Surrogate-model predictions

silver subfluoride (01-11) on a gallium antimonide (110) substrate; ML-estimated r2SCAN+rVV10 (remark: this method failed a lab check: work of separation); work of separation: 1.26 J/m²
thorium monotelluride (110) on an yttrium disilicate (110) substrate; ML-estimated r2SCAN+rVV10 (remark: this method failed a lab check: work of separation); work of separation: 1.08 J/m²
silicon ditelluride (0001) on an aluminum(111) substrate; ML-estimated r2SCAN+rVV10; work of separation: 0.79 J/m²
SrSn(111) on a dinickel boride (101) substrate; ML-estimated r2SCAN+rVV10; work of separation: 2.41 J/m²